ML-r2SCAN predicts that Ta3Au on InAs(001) has an interfacial energy σ of 0.61 J/m^2.
ML-HSE06 gives the (010) facet of Sr3Ti4O11 (space group Cmmm, orthorhombic) (from the bulk band edges) a VBM depth below vacuum of 6.88 eV.